Learned estimates of DFT results for known or invented materials:

According to ML-r²SCAN, Ga<sub>3</sub>CuCr<sub>4</sub> [P-4m2] has a predicted E<sub>g</sub> of 0.0 eV. According to ML-r²SCAN, Cr as a dilute alloying solute in Pt [Fm-3m] has a solution energy E<sub>sol</sub> (elemental solute reference) of -1.5 eV. According to an ML model of the study of adsorption in HSE06+D4 (starting from r2SCAN's structures), the (11-26) surface of KHf<sub>2</sub>As<sub>3</sub>O<sub>12</sub> [R-3c] has an adsorption energy E<sub>ads</sub> of NH<sub>3</sub> calculated using HSE06 with the D4 dispersion correction of -1.7 eV. At the ML-r²SCAN level, the (101) surface of SnFeMo [Pnma] shows an adsorption energy of H<sub>2</sub>O calculated with the r²SCAN functional of -0.6 eV. According to ML-r2SCAN+U, Na3V2Cr2InO11 [C2/m] has a hole effective mass of 8 m_0. At the ML-r²SCAN level, crystalline Mo3Ta on amorphous HfSiO4 (remark: a learned potential made the glass; this method failed a lab check) shows an effective work function of the metal on the dielectric of 4.2 eV. According to ML-r2SCAN+rVV10, Hf as a dilute alloying solute in Sb [R-3m] has a solution energy E<sub>sol</sub> (elemental solute reference) of 0.7 eV. At the ML-r2SCAN with HSE06's shift level, a-Se<sub>49</sub>As<sub>25</sub>La<sub>26</sub> (remark: a learned potential made the glass; this method failed a lab check) shows a predicted Tauc gap of 1.8 eV. At the ML-r2SCAN+rVV10 with HSE06 band edges level, a TiC(100) contact to ML GeSe (remark: this method failed a lab check) shows an n-type Schottky barrier height of 1.2 eV. According to ML-r2SCAN+rVV10 with HSE06 band edges, an As(01-12) contact to ML SnS (remark: this method failed a lab check) has an n-type Schottky barrier height of 1.2 eV. According to ML-r²SCAN, Mo<sub>3</sub>Ge deposited on β-Ga<sub>2</sub>O<sub>3</sub>(-201) has an interface energy per unit area of 1.2 J/m^2. According to ML-r2SCAN+rVV10, GeSe [Pmn2<sub>1</sub>] has an average LTC at 300 K excluding isotope scattering, from r2SCAN Boltzmann transport calculations of 5 W/mK.